Properties predicted by machine learning for possibly hypothetical materials:

With ML-r2SCAN meta-GGA, we obtain for the Al_Ca + Ca_Al antisite pair in sodalite-type Ca₄Al₆O₁₃ (charge: 0) an energy to exchange two nearby atoms of 3.1 eV.